ML estimates for real and hypothetical materials (not calculations).

crystal & space group & functional & interband ε2 (2 eV) \\
\hline
Ag5Sb & Cmmm & ML-r2SCAN & 15.3 \\
Cu2CaSrSi2 & P-3m1 & ML-r2SCAN & 10.2 \\
Bi4La5As & I4/mmm & ML-r²SCAN+rVV10 & 9.7 \\
GaZrNi14 & P4/mbm & ML-r2SCAN & 23.4 \\
ScMnZn & P4/nmm & ML-r2SCAN & 16.2 \\
V2B2C & R-3m & ML-r2SCAN & 23.5 \\
Ba6Sn2OS & Fm-3m & ML-r²SCAN+rVV10 & 10.9 \\
TiCuLa2 & P4/nmm & ML-r2SCAN & 21.2 \\
ZnPdBaGe2 & I-4m2 & ML-r2SCAN & 13.9 \\
Rh2IrFe2Al21Nb18 & Pmm2 & ML-r2SCAN & 24.2 \\
BiLa2Si2 & C2/m & ML-r2SCAN & 17.3 \\
Zn4Mg6La & P-6m2 & ML-r2SCAN & 26.1 \\